Machine-learning estimates, not calculations

NbIr (101) [P4/mmm]/Mo₂B (101) [I4/mcm] interface by ML-r²SCAN+rVV10 → work of separation (WoS) 4.7 J/m2